Estimated by a model fitted to DFT

We ran ML-estimated HSE06 hybrid DFT on a nearest-neighbor Mn_i–Fe_Hf pair in monoclinic HfO2 and found that its binding energy of the complex (positive if bound) for (Fe_Hf-Mn_i)^{+} formed from Fe_Hf^{-} + Mn_i^{2+} is 1.51 eV.